A fitted model's guesses for real and hypothetical materials (not simulated directly)

* CuSb2F8 in C2/m: ML-r²SCAN+U (remark: without LO-TO splitting) top zone-centre optical mode 572 cm-1
* CaCr2S4 in P2/m: ML-r2SCAN (remark: without LO-TO splitting) top zone-centre optical mode 360 cm-1
* ordered Mg0.125Zn0.875Se in F-43m: ML-r2SCAN (remark: without LO-TO splitting) top zone-centre optical mode 297 cm-1
* CaTiTeO6 in P3: ML-r2SCAN (remark: without LO-TO splitting) top zone-centre optical mode 720 cm-1
* HfMgTeS2O4 in P21: ML-r2SCAN (remark: without LO-TO splitting) top zone-centre optical mode 821 cm-1
* NaTiSi2O6 in P-1: ML-r²SCAN+U (remark: without LO-TO splitting) top zone-centre optical mode 1073 cm-1
* Cd4BeS5 in I-4: ML-r²SCAN+rVV10 (remark: without LO-TO splitting) top zone-centre optical mode 479 cm-1
* Mg2(BO3)Cl in Pnma: ML-PBEsol (remark: without LO-TO splitting) top zone-centre optical mode 1415 cm-1
* KNb24C12O8 in P-3m1: ML-r2SCAN (remark: without LO-TO splitting) top zone-centre optical mode 711 cm-1
* YGaCo2TeSe4 in C222: ML-r2SCAN (remark: without LO-TO splitting) top zone-centre optical mode 269 cm-1
* Ba5(BO3)3(CN) in C2221: ML-r2SCAN (remark: without LO-TO splitting) top zone-centre optical mode 2059 cm-1
* MoTe in P-6m2: ML-r2SCAN (remark: without LO-TO splitting) top zone-centre optical mode 242 cm-1
* C16H16S2 in P2_1/c: ML-r²SCAN+rVV10 (remark: without LO-TO splitting) top zone-centre optical mode 3181 cm-1
* Fe2(HPO3)3 (iron(III) phosphite) in P6_3/m: ML-r²SCAN+U (remark: without LO-TO splitting) top zone-centre optical mode 2590 cm-1
* LiMnO(NbO4) in P-1: ML-r²SCAN+U (remark: without LO-TO splitting) top zone-centre optical mode 884 cm-1
* SrCa2O3 in Immm: ML-r2SCAN (remark: without LO-TO splitting) top zone-centre optical mode 436 cm-1
* FePt12Al3 in P4/mmm: ML-r2SCAN (remark: without LO-TO splitting) top zone-centre optical mode 270 cm-1
* Mn2Te3O8 in P6_3mc: ML-r²SCAN+U (remark: without LO-TO splitting) top zone-centre optical mode 753 cm-1
* La2Cu2O5 in Pna2_1: ML-r2SCAN (remark: without LO-TO splitting) top zone-centre optical mode 610 cm-1
* CaAg2GeSeS3 in P1: ML-r2SCAN (remark: without LO-TO splitting) top zone-centre optical mode 384 cm-1
* Fr2PtCl6 in P-62m: ML-r²SCAN+rVV10 (remark: without LO-TO splitting) top zone-centre optical mode 330 cm-1
* Nb3Br8 (triniobium octabromide) in P-3m1: ML-r²SCAN+rVV10 (remark: without LO-TO splitting) top zone-centre optical mode 308 cm-1
* NdYSc2O6 in R3: ML-r2SCAN (remark: without LO-TO splitting) top zone-centre optical mode 639 cm-1
* KNb2PS10 in P1: ML-HSEsol (remark: without LO-TO splitting) top zone-centre optical mode 617 cm-1